Estimates, from a fitted model

Zn2O? ML-estimated ionization energy is 6.73 eV. KFeSi2O6? ML-estimated bulk modulus is 30 GPa.